Every entry in this file is a machine-learned estimate of what the listed functional would return, not a calculated or measured result. Some random noise has been added.

ML-estimated r2SCAN+rVV10 | Ni(001) deposited over N impurities at 5.7e14 cm⁻² on HfO2(-111) (baddeleyite structure) (remark: this method failed a lab check: a work of adhesion's change between two substrates) | work of separation (relaxed separated slabs minus the joined interface, per unit area, with the impurity on its preferred side) | 0.77 J/m²
For the relaxed work of adhesion for Cu(111) on tugarinovite-type MoO2(010) with 9.9e14 Si atoms per square centimetre where the two meet (remark: this method has passed no lab check, and failed one on pairs that react), the ML-estimated r2SCAN+rVV10 value is 1.5 J/m2.
For Co(0001) on Sr-ended SrHfO3(101) (orthorhombic perovskite structure) with 5.3 atoms of N per square nanometre between them (remark: this method failed a lab check: a work of adhesion's change between two substrates), the separation energy per unit area (after relaxation, impurity kept on the side that minimizes the energy) expected from ML-estimated r2SCAN+rVV10 is about 1.4 J/m2.
In ML-estimated r2SCAN, the relaxed work of adhesion associated with the Sn(100)/GaN(10-10) (wurtzite structure) stack with F at an areal density of 9.6 nm^-2 between the layers (remark: not checked against measurements) is 1.3 J/m2.
We consider the Ni(001)/corundum-type Al2O3(11-20) junction incorporating 12.6 atoms of C per square nanometre (remark: this method failed a lab check: a work of adhesion's change between two substrates), for which the ML-estimated r2SCAN+rVV10 relaxed work of separation (cost per unit area of detaching the film, with the impurity on the more favourable face) is 0.4 J/m².
Property: work of separation (relaxed, with the impurity staying on whichever surface gives the lower energy); system: an overlayer of Ag(111) on rhombohedral MoB2-type MoB2(01-12) with 4.6 atoms of C per square nanometre at the buried interface (remark: not checked against measurements); ML-estimated r2SCAN value: 1.33 J/m2.
The short answer is that the ML-estimated r2SCAN+rVV10 relaxed work of adhesion for the Mg(0001)/B-ended aluminium diboride-type VB2(0001) interface after the addition of 5.0 atoms of Cl per square nanometre (remark: this method has passed no lab check, and failed one on pairs that react) is 2.2 J/m².
At the ML-estimated r2SCAN level, the relaxed separation work for WSi-ended W5Si3(110) (W5Si3 structure) coated with CoAl(110), with F at a coverage of 3/4 ML at the boundary (remark: not checked against measurements) is about 0.45 J/m².
The relaxed work of adhesion obtained with ML-estimated r2SCAN+rVV10 for Sb(0001) on CuAl2-type Ta2Si(101) with S at a coverage of 2.17 ML trapped beneath the film (remark: this method has passed no lab check, and failed one on pairs that react) is 0.5 J/m².
The ML-estimated r2SCAN+rVV10 prediction for the impurity-modified work of separation of the In(101)-on-FeB-type HfSi(111) interface carrying F at an areal density of 5.2 nm^-2 (remark: this method has passed no lab check, and failed one on pairs that react) is 0.9 J/m².
With exchange and correlation described by ML-estimated r2SCAN, the work of separation (relaxed separated slabs minus the joined interface, per unit area, with the impurity on its preferred side) for a layer of Os(0001) on a substrate of anti-CdI2-type Ta2C(01-12) with Mn at 0.43 monolayer coverage sandwiched between them (remark: not checked against measurements) is 4.3 J/m².
ML-estimated r2SCAN+rVV10 relaxed separation energy per unit area for Cu(111) on Si-ended W5Si3-type W5Si3(110) with 3.0e14 Cl atoms per square centimetre where the two meet (remark: this method has passed no lab check, and failed one on pairs that react): about 1.2 J/m².
The entry for V(110) in contact with TiO2(100) (rutile structure) across an interface containing 6.2 atoms of Al per square nanometre (remark: this method failed a lab check: a work of adhesion's change between two substrates) records the ML-estimated r2SCAN+rVV10 relaxed work of separation (impurity left on the energetically preferred surface) as about 2.1 J/m².
ML-estimated r2SCAN relaxed separation energy per unit area for the K(110)/anti-CdI2-type Ta2C(01-11) interface after the addition of an amount of O equivalent to 2.33 ML (remark: not checked against measurements): 1.7 J/m2.
Modelling the Sn(100)/Fe2P-type Pd2Si(11-21) stack with C at 1.08 monolayer coverage between the layers (remark: this method has passed no lab check, and failed one on pairs that react) with ML-estimated r2SCAN+rVV10, one finds that the relaxed adhesion energy (work per area to split the interface, minimized over which surface keeps the impurity) is 1.01 J/m2.
System: the interface between Cr(110) and rock salt-type ZrN(110) containing 13.5 Cl atoms per square nanometre (remark: this method has passed no lab check, and failed one on pairs that react); functional: ML-estimated r2SCAN+rVV10; relaxed work of separation (cost per unit area of detaching the film, with the impurity on the more favourable face): 2.6 J/m².
